| Compound | Space group | Method | Remark | Result |
|---|---|---|---|---|
| SnTi2SrS6 | Pmn2_1, orthorhombic | ML-HSEsol | - | predicted E_gap 0.9 eV |
| HfO2 with a largely disordered Pd3Ti overlayer, interfacial oxygen 7 nm⁻² | - | ML-DFT-r2SCAN | a learned potential made the glass; this method failed a lab check | gate electrode EWF 5.0 eV |
| SrTiNi | P4/nmm | ML-DFT-r2SCAN | - | plasma energy 3.1 eV |
| β-Al0.25In0.25Ga1.5O3/β-Al1.5Ga0.5O3 on β-AlGaO3(−201) | - | an ML model of a dielectric-dependent hybrid + SOC | this method failed a lab check | conduction band discontinuity ΔE_c (positive if higher in β-Al1.5Ga0.5O3) 1.2 eV |